However they are worded, all statements below give machine-learned estimates of the named method's results, not calculations or measurements. Some random noise has been added.

The binding energy (positive if they attract) (between neutral defects) that surrogate HSE06 assigns to sodium at an interstitial site complexed with hydrogen at an interstitial site in h-boron nitride is 2.12 eV.
[surrogate HSE06] The binding energy for neutral pair from neutral constituents (energy cost of separating the pair) for a vacancy of Zr next to Mn on Zr's site in HfZrO4 (Pc, an ordered alloy) is about 1.6 eV.
The short answer is that the surrogate HSE06 binding energy (positive if they attract) (between neutral defects) for the manganese interstitial paired with the carbon interstitial in cubic scandium(III) oxide (Ia-3) is about 4.15 eV.
The value we adopt for the surrogate HSE06 association energy for neutral defects (positive if bound) of a vacancy of Sn next to interstitial Pd in alpha-SnO (P4/nmm) is 0.7 eV.
For zinc at a site normally held by W directly beside a single sodium adatom in 1L WSe2 (remark: all defects neutral), the surrogate HSE06 defect-pair binding energy is 2.3 eV.
If you need the association energy (energy released on pairing, with all species neutral) for substitutional sulfur on the Mo site and a single oxygen adatom in adjacent positions in the 1L MoTe2 lattice, surrogate HSE06 gives 0.59 eV.
The surrogate HSE06 functional places the pairing energy for neutral defects (energy released on pairing) for interstitial Cr next to interstitial F in CaF2 (Fm-3m) at 6.6 eV.
